Rough figures, taken from calculations and perturbed at random.

For the Cmc2₁ MoP₂(010)/Im3̄m Ta(110) interface, the approximate r2SCAN+rVV10 interface separation energy is about 4.04 J/m^2.
Approximate PBE0 | C on N's site next to S on N's site in wurtzite AlN (P63mc) (remark: at or just beyond a band edge in HSE06) | E_c − ε(0/−) | about 0.2 eV
We report the approximate DFT (r2SCAN) upper-bound migration barrier for 3D percolation for interstitial P diffusion in rhombohedral lithium tantalate (charge state +3) as 3.88 eV.
As for a Hf substitutional on Al adjacent to a B substitutional on Al in w-aluminum nitride, the ε(2+/+) − E_v with approximate PBE0 comes out at 0.2 eV.
Modelling HfRu on 3C-SiC(001) (remark: this method failed its lab check) with approximate r2SCAN with HSE06 band edges, one finds that the E_c − E_F at the interface is about 0.46 eV.
Entry for a Σ11(113) grain boundary in cobalt with silicon replacing the host atom at the small-volume site: approximate r2SCAN (VASP, cutoff ev: 450, mesh ang: 32) energy of segregation per defect = about 0.69 eV.
The binding energy of the complex (neutral defects, energy cost of separating the pair) obtained with approximate hybrid DFT (HSE06) for an interstitial H atom adjacent to an O monovacancy in rock-salt magnesium oxide (remark: the atom fills the vacancy) is about 3.4 eV.
